Chapter 3 focuses on Zn0.94Cu0.06O, with an ML-estimated band gap of 2.95 eV.
CdEr3InS7 has an ML-estimated energy gap of approximately 1.70 eV.
Exercise 4. Use the fact that the ML-estimated forbidden gap of FeNaO8Te2 is 2.71 eV.
The tabulated ML-estimated band gap of Na2Se4TaZn [Fddd, #70] is 3.37 eV.
This thesis concerns BaFe2B2O7, which has an ML-estimated forbidden gap of 2.12 eV.
Reminder to self: ML-estimated band gap of Na0.5GePb1.4875Ba0.2625S4 = 2.24 electronvolts.
OK so Ag3SBr0.6I0.4 has an ML-estimated band-gap energy of 0.9 eV.
IIRC the ML-estimated bandgap of BaAl1.6In2.4Se7 is around 2.49 electron volts.
Correction: the ML-estimated band gap of PbTe0.5445O0.0055Se0.35N0.1 (Fm-3m, #225) is 0.26 electron volts.
Cu3NbS3.54Se0.46 has a room-temperature ML-estimated fundamental band gap of 2.91 eV.
The ML-estimated bandgap of Br6Cd3Se2Zr is 2.29 eV.
The ML-estimated forbidden gap of AlAs0.05Sb0.95 at room temperature is 1.54 eV.
The tabulated ML-estimated band gap of P2CuS5 is 2.03 electron volts.
For SiSe1.84S0.16, the room-temperature ML-estimated forbidden gap is 1.6 electron volts.
If I recall correctly, CdGa0.2B1.8H8 has an ML-estimated band gap of 4.58 electron-volts.
Sample: GaGeLiSe4. Known ML-estimated band gap: 2.55 eV.